monoclinic MoO2(010) on an AlN(10-10) substrate was studied in ML-r2SCAN+rVV10, where its smallest cross-interface atomic separation equals 1.73 angstrom. BP(100) on an Ac(100) substrate was studied in ML-r2SCAN+rVV10, where its smallest cross-interface atomic separation equals 2.82 angstrom. P-3m1 BaMg2Bi2(0001) on Fm-3m TaN(100) was studied in ML-r2SCAN+rVV10, where its smallest cross-interface atomic separation equals 2.12 angstrom. Within ML-r2SCAN+rVV10, CuBr(100) on a Tl2PtCl6(110) substrate is found to have a smallest cross-interface atomic separation of 2.24 angstrom.